Estimates, from a fitted model

ML-estimated Young's modulus E [GPa]
Ti₀.₅₄Ta₀.₂₂V₀.₁₂Rh₀.₁₂C: 431
HfNiSb (hafnium nickel antimonide): 159
Ti₀.₃₆Ta₀.₄₃V₀.₁₈₉Co₀.₀₂₁C: 493
Zr-Mn compound Zr₃Mn₂: 114
Ti₃Ta₂C₃As₂: 299
Ta₀.₆Co₀.₄C (tantalum cobalt carbide): 407
Ti₀.₃₆Ta₀.₃₀₁Nb₀.₁₂₉V₀.₂₁C: 494
Sc₀.₅Yb₁.₅Si₂O₇: 195
Nb-Fe compound Nb₀.₅Fe₂.₅: 225
Ag₀.₉₂Li₀.₀₈O₃ (silver lithium oxide): 40.2
Li₀.₂₅Xe₀.₇₅: 6.9
P4/mmm Cd0.198Mg0.022Ni0.74Pt1.04: 199
Eu₂Si₂O₇: 151
V₂NiC (vanadium nickel carbide): 268
Pb₂YCu₃O₇ (lead yttrium copper oxide): 121
Ta0.74Nb0.26C: 502
LiCa2Ni0.6Ge2.4: 81
Mn-Fe-Sn compound Mn₂.₄₁Fe₀.₅₉Sn (P6₃/mmc): 121
Hf-Co-Bi compound HfCoBi: 178
Pd-Pt compound Pd₀.₀₄Pt₀.₉₆: 168
ZrGeRu: 256
Pr-Au compound Pr₀.₉₈Au₀.₀₂: 37.6
Ta-Fe compound Ta₀.₆₆Fe₀.₃₄: 247
Ta-Ti compound Ta₈Ti: 170